Cd1 Cu4 O12 Ta3 (R3, rhombohedral) was studied in ML-r2SCAN+U, where its formation energy equals -2.06 eV per atom.

Within ML-r2SCAN+rVV10, Ba1 Sr5 Te6 (C2/m, monoclinic) is found to have a formation energy of -2.04 eV per atom.